Estimates for ideal, clean interfaces

| compound | method | remark | work of interfacial separation [J m⁻²] |
|---|---|---|---|
| MoC(10-10) (P-6m2) on top of AgGaTe2(103) (I-42d) | ML-estimated r2SCAN+rVV10 | this method failed a lab check: work of separation | 1.36 |
| P6/mmm ThIr5(0001) on Fm-3m BaO(100) | ML-estimated r2SCAN+rVV10 | this method failed a lab check: work of separation | 1.46 |
| ZrSiS(001) (P4/nmm) on top of K2MgH4(001) (I4/mmm) | ML-estimated r2SCAN+rVV10 | this method failed a lab check: work of separation | 0.32 |
| Ag(100) (Fm-3m) on top of Cu2GeTe3(010) (Imm2) | ML-estimated r2SCAN+rVV10 | - | 0.98 |
| MgPd(111) (Pm-3m) on top of YCu5(10-10) (P6/mmm) | ML-estimated r2SCAN+rVV10 | - | 2.82 |
| LuPd(110) (Pm-3m) on top of YSi2(001) (I4_1/amd) | ML-estimated r2SCAN+rVV10 | - | 2.44 |
| TaB2(0001) (P6/mmm) on top of Co(111) (Fm-3m) | ML-estimated r2SCAN+rVV10 | - | 5.6 |
| ZrO2(111) (P2_1/c) on top of Cs2PtC2(10-10) (P-3m1) | ML-estimated r2SCAN+rVV10 | - | 0.38 |